Estimated by a model fitted to DFT

According to ML-DFT-HSE06, Mo migration by the interstitial mechanism in WSe2 [P63/mmc] (bulk 2H, charge +1) has a migration barrier of 1.37 eV.